compound & space group & theory & mass density [g cm⁻³] \\
\hline
Sr5Al6O14 & Cmc21 & ML-HSE06 & 3.79 \\
Ca5Hf3Nb4N12 & P-3m1 & ML-r²SCAN & 7.19 \\